Estimated by a model fitted to DFT

Compound; Functional; Remark; Work of separation [J m-2]
RbHoS2 (10-14) (R-3m) grown on BiNbO4 (010) (Pnna); ML-r2SCAN+rVV10; -; 0.5
NbB (111) (Cmcm) grown on PdS (110) (P4_2/m); ML-r2SCAN+rVV10; this method failed a lab check: work of separation; 2.4
Pm-3m TiRu(100) on P63/mmc AuSn(10-10); ML-r2SCAN+rVV10; -; 3.1
Hf3Ge (100) (P4_2/n) grown on Tm (10-10) (P6_3/mmc); ML-r2SCAN+rVV10; -; 3
Cd (0001) coating on C40-type VSi2 (0001); ML-r2SCAN+rVV10; this method has passed no lab check, and failed one on pairs that react; 1.4
Ru (10-11) (P6_3/mmc) grown on Hf2Ge (112) (I4/mcm); ML-r2SCAN+rVV10; -; 4.6
Mo2N (001) (I4_1/amd) grown on Ba2CaWO6 (001) (I4/m); ML-r2SCAN+rVV10; this method failed a lab check: work of separation; 2.8
TaC (100) (Fm-3m) grown on Ge (100) (Fd-3m); ML-r2SCAN+rVV10; this method failed a lab check: work of separation; 1.4
FePt (001) (P4/mmm) grown on RuO2 (101) (P4_2/mnm); ML-r2SCAN+rVV10; -; 3.6
ZnSiAs2 (110) (I-42d) grown on CdF2 (110) (Fm-3m); ML-r2SCAN+rVV10; -; 1.4
Ta2AlC (0001) (P6_3/mmc) grown on AuZn (111) (Pm-3m); ML-r2SCAN+rVV10; -; 3.7
Ca (111) coating on HfO2 (001) (tetragonal zirconia type); ML-r2SCAN+rVV10; this method failed a lab check: a work of adhesion's change between two substrates; 1.5